Compound; Theory; Remark; Result
AlSb/Al0.5Ga0.5As0.375Sb0.625 on AlSb(110); ML-HSE06 with spin–orbit coupling; this method failed a lab check; E_v(AlSb) - E_v(Al0.5Ga0.5As0.375Sb0.625) -0.17 eV
junction between Zn0.8125Cd0.1875Se and Si grown on GaAs(110); ML-HSE06 with spin–orbit coupling; this method failed a lab check; E_v(Zn0.8125Cd0.1875Se) - E_v(Si) -0.80 eV
junction between In0.5625Ga0.4375P and In0.625Al0.375P grown on InP(001); ML-HSE06 with spin–orbit coupling; this method failed a lab check; E_v(In0.5625Ga0.4375P) - E_v(In0.625Al0.375P) 0.22 eV
In0.1875Ga0.8125As/Al0.6875Ga0.3125As on GaAs(001); ML-HSE06 with spin–orbit coupling; this method failed a lab check; E_v(In0.1875Ga0.8125As) - E_v(Al0.6875Ga0.3125As) 0.47 eV
junction between GaAs0.6875Sb0.3125 and In0.0625Al0.9375As0.375Sb0.625 grown on GaAs0.5Sb0.5(110); ML-HSE06 with spin–orbit coupling; this method failed a lab check; E_v(GaAs0.6875Sb0.3125) - E_v(In0.0625Al0.9375As0.375Sb0.625) 0.13 eV
In0.4375Ga0.5625As0.8125P0.1875/GaAs0.0625Sb0.9375 on In0.8125Al0.1875As(001); ML-HSE06 with spin–orbit coupling; this method failed a lab check; E_v(In0.4375Ga0.5625As0.8125P0.1875) - E_v(GaAs0.0625Sb0.9375) -0.54 eV
junction between In0.5Al0.5As0.125P0.875 and GaAs0.875Sb0.125 grown on GaAs(110); ML-HSE06 with spin–orbit coupling; this method failed a lab check; E_v(In0.5Al0.5As0.125P0.875) - E_v(GaAs0.875Sb0.125) -0.87 eV
junction between Al0.0625Ga0.9375As0.3125P0.6875 and GaAs0.5625P0.4375 grown on GaP(001); ML-HSE06 with spin–orbit coupling; this method failed a lab check; E_v(Al0.0625Ga0.9375As0.3125P0.6875) - E_v(GaAs0.5625P0.4375) -0.21 eV
junction between In0.5Al0.5As and AlSb grown on GaSb(001); ML-HSE06 with spin–orbit coupling; this method failed a lab check; E_v(In0.5Al0.5As) - E_v(AlSb) -0.33 eV
junction between In0.1875Al0.25Ga0.5625As and Al0.1875Ga0.8125As0.75Sb0.25 grown on GaAs(001); ML-HSE06 with spin–orbit coupling; this method failed a lab check; E_v(In0.1875Al0.25Ga0.5625As) - E_v(Al0.1875Ga0.8125As0.75Sb0.25) -0.36 eV
junction between In0.0625Ga0.9375P and MgSe grown on GaAs(001); ML-HSE06 with spin–orbit coupling; this method failed a lab check; E_v(In0.0625Ga0.9375P) - E_v(MgSe) 1.41 eV
junction between InAs0.9375P0.0625 and In0.8125Al0.1875As grown on InP(001); ML-HSE06 with spin–orbit coupling; this method failed a lab check; E_v(InAs0.9375P0.0625) - E_v(In0.8125Al0.1875As) 0.13 eV
junction between In0.5Al0.5As0.4375Sb0.5625 and Al0.75Ga0.25As0.625Sb0.375 grown on GaSb(001); ML-HSE06 with spin–orbit coupling; this method failed a lab check; E_v(In0.5Al0.5As0.4375Sb0.5625) - E_v(Al0.75Ga0.25As0.625Sb0.375) 0.04 eV
InSb/In0.9375Al0.0625Sb on In0.75Al0.25Sb(001); ML-HSE06 with spin–orbit coupling; this method failed a lab check; E_v(InSb) - E_v(In0.9375Al0.0625Sb) 0.04 eV
junction between Si0.5Ge0.5 and Si0.25Ge0.75 grown on Si0.8125Ge0.1875(110); ML-HSE06 with spin–orbit coupling; this method failed a lab check; E_v(Si0.5Ge0.5) - E_v(Si0.25Ge0.75) -0.27 eV
junction between Hg0.625Cd0.375Te and Hg0.6875Cd0.3125S0.0625Te0.9375 grown on CdTe(001); ML-HSE06 with spin–orbit coupling; this method failed a lab check; E_v(Hg0.625Cd0.375Te) - E_v(Hg0.6875Cd0.3125S0.0625Te0.9375) -0.01 eV
In0.75Al0.25As/In0.5Al0.5As0.5Sb0.5 on GaSb(001); ML-HSE06 with spin–orbit coupling; this method failed a lab check; E_v(In0.75Al0.25As) - E_v(In0.5Al0.5As0.5Sb0.5) -0.17 eV
junction between CdTe and Hg0.375Cd0.625Se0.5625Te0.4375 grown on Zn0.0625Mg0.9375Te(001); ML-HSE06 with spin–orbit coupling; this method failed a lab check; E_v(CdTe) - E_v(Hg0.375Cd0.625Se0.5625Te0.4375) 0.08 eV
junction between In0.3125Al0.6875As0.875Sb0.125 and In0.5Al0.5As0.625P0.375 grown on ZnSe(001); ML-HSE06 with spin–orbit coupling; this method failed a lab check; E_v(In0.3125Al0.6875As0.875Sb0.125) - E_v(In0.5Al0.5As0.625P0.375) 0.35 eV
junction between Ge and Al0.9375Ga0.0625As0.75P0.25 grown on GaP(001); ML-HSE06 with spin–orbit coupling; this method failed a lab check; E_v(Ge) - E_v(Al0.9375Ga0.0625As0.75P0.25) 1.38 eV
junction between In0.9375Ga0.0625P and AlAs0.125P0.6875Sb0.1875 grown on GaAs0.625P0.375(001); ML-HSE06 with spin–orbit coupling; this method failed a lab check; E_v(In0.9375Ga0.0625P) - E_v(AlAs0.125P0.6875Sb0.1875) 0.09 eV
In0.4375Al0.5625As/GaAs0.5625Sb0.4375 on GaSb(001); ML-HSE06 with spin–orbit coupling; this method failed a lab check; E_v(In0.4375Al0.5625As) - E_v(GaAs0.5625Sb0.4375) -0.58 eV
junction between In0.25Ga0.75Sb and ZnS0.625Te0.375 grown on InAs(001); ML-HSE06 with spin–orbit coupling; this method failed a lab check; E_v(In0.25Ga0.75Sb) - E_v(ZnS0.625Te0.375) 0.94 eV
junction between Zn0.3125Cd0.6875Se and In0.4375Al0.5625As grown on GaAs0.625Sb0.375(001); ML-HSE06 with spin–orbit coupling; this method failed a lab check; E_v(Zn0.3125Cd0.6875Se) - E_v(In0.4375Al0.5625As) -0.52 eV
junction between Al0.75Ga0.25As0.5625P0.4375 and AlAs0.3125P0.625Sb0.0625 grown on GaSb(001); ML-HSE06 with spin–orbit coupling; this method failed a lab check; E_v(Al0.75Ga0.25As0.5625P0.4375) - E_v(AlAs0.3125P0.625Sb0.0625) 0.04 eV
In0.0625Al0.9375P/Al0.875Ga0.125As0.8125P0.1875 on GaAs(001); ML-HSE06 with spin–orbit coupling; this method failed a lab check; E_v(In0.0625Al0.9375P) - E_v(Al0.875Ga0.125As0.8125P0.1875) -0.32 eV
junction between Si0.25Ge0.75 and Si0.875Sn0.125 grown on GaAs(110); ML-HSE06 with spin–orbit coupling; this method failed a lab check; E_v(Si0.25Ge0.75) - E_v(Si0.875Sn0.125) 0.26 eV
junction between Al0.5Ga0.5As0.25Sb0.75 and In0.4375Al0.5625As0.5P0.5 grown on InP(001); ML-HSE06 with spin–orbit coupling; this method failed a lab check; E_v(Al0.5Ga0.5As0.25Sb0.75) - E_v(In0.4375Al0.5625As0.5P0.5) 0.88 eV
junction between In0.1875Al0.75Ga0.0625As and In0.4375Al0.125Ga0.4375P grown on GaAs(001); ML-HSE06 with spin–orbit coupling; this method failed a lab check; E_v(In0.1875Al0.75Ga0.0625As) - E_v(In0.4375Al0.125Ga0.4375P) 0.21 eV
junction between InP and Al0.875Ga0.125Sb grown on Al0.8125Ga0.1875Sb(001); ML-HSE06 with spin–orbit coupling; this method failed a lab check; E_v(InP) - E_v(Al0.875Ga0.125Sb) -0.41 eV
Si0.78125Ge0.21875/Ge on Ge(110); ML-HSE06 with spin–orbit coupling; this method failed a lab check; E_v(Si0.78125Ge0.21875) - E_v(Ge) -0.46 eV
junction between MgS0.9375Se0.0625 and In0.625Al0.375As grown on InP(001); ML-HSE06 with spin–orbit coupling; this method failed a lab check; E_v(MgS0.9375Se0.0625) - E_v(In0.625Al0.375As) -2.03 eV